Machine-learning estimates, not calculations

Within ML-r²SCAN+rVV10, Fm-3m Rh(100) on P-4m2 Si3Ge(110) [diamond structure (100)] (remark: this method failed a lab check: work of separation) is found to have a work of separation of 5.04 J/m².
cubic CuI(111)B on top of YSF(0001) was studied in ML-r²SCAN+rVV10, where its work of separation equals 0.38 J/m².
W5Si3(100) on top of AlF3(01-12) was studied in ML-r²SCAN+rVV10 (remark: this method failed a lab check: work of separation), where its work of separation equals 0.69 J/m².
Within ML-r²SCAN+rVV10, NiGe(001) on top of Nb3S4(11-20) is found to have a work of separation of 1.46 J/m².
P6/mmm SrPd5(10-10) on Pm-3m TmTl(111) was studied in ML-r²SCAN+rVV10, where its work of separation equals 3.73 J/m².
the interface between Sn(100) and BaO(110) was studied in ML-r²SCAN+rVV10 (remark: this method failed a lab check: a work of adhesion's change between two substrates), where its work of separation equals 1.02 J/m².
Pm-3m AuZn(111) on Pm-3m FeNi3(111) was studied in ML-r²SCAN+rVV10, where its work of separation equals 3.12 J/m².
Cmcm HfGe2(001) on P6/mmm YSi2(11-20) was studied in ML-r²SCAN+rVV10, where its work of separation equals 1.6 J/m².
Within ML-r²SCAN+rVV10, HoTl(100) on top of WSe2(0001) (remark: this method failed a lab check: work of separation) is found to have a work of separation of 1.32 J/m².
CoO(100) on top of NaBr(100) was studied in ML-r²SCAN+rVV10, where its work of separation equals 0.43 J/m².
Within ML-r²SCAN+rVV10, Nb6C5(110) on top of HoRh(111) is found to have a work of separation of 3.96 J/m².
Within ML-r²SCAN+rVV10, BaPd(010) on top of TaB2(0001) is found to have a work of separation of 1.87 J/m².
Within ML-r²SCAN+rVV10, Mo2B(001) on top of cubic ZnS(110) (remark: this method failed a lab check: work of separation) is found to have a work of separation of 2.58 J/m².
Ca(001) on Sr-ended SrSnO3(010) (orthorhombic perovskite structure) was studied in ML-r²SCAN+rVV10 (remark: this method failed a lab check: a work of adhesion's change between two substrates), where its work of separation equals 1.05 J/m².
Within ML-r²SCAN+rVV10, KLaTe2(0001) on top of CdTe(111)A is found to have a work of separation of 0.39 J/m².
SrMg(111) on top of Ni3B(010) was studied in ML-r²SCAN+rVV10, where its work of separation equals 2.95 J/m².
the interface between Pd(111) and CdF2(111) was studied in ML-r²SCAN+rVV10 (remark: this method failed a lab check: a work of adhesion's change between two substrates), where its work of separation equals 0.89 J/m².
CaAg(001) on top of Nd2O3(01-11) was studied in ML-r²SCAN+rVV10 (remark: this method failed a lab check: work of separation), where its work of separation equals 1.05 J/m².
VH2(110) on top of InTe(110) was studied in ML-r²SCAN+rVV10, where its work of separation equals 1.26 J/m².
Within ML-r²SCAN+rVV10, P63/mcm Hf5Si3(10-10) on P6/mmm YSi2(10-11) is found to have a work of separation of 2.93 J/m².
Within ML-r²SCAN+rVV10, P42/mnm V8N(100) on P-3m1 ZrTe2(0001) is found to have a work of separation of 1.89 J/m².
KPrS2(10-14) on top of trigonal GeO2(10-10) was studied in ML-r²SCAN+rVV10, where its work of separation equals 1.3 J/m².
P42/mnm IrO2(101) on I-42d CdSnP2(110) was studied in ML-r²SCAN+rVV10 (remark: this method failed a lab check: work of separation), where its work of separation equals 1.76 J/m².
YPt3(100) on top of Ca3SnO(110) was studied in ML-r²SCAN+rVV10 (remark: this method failed a lab check: work of separation), where its work of separation equals 2.35 J/m².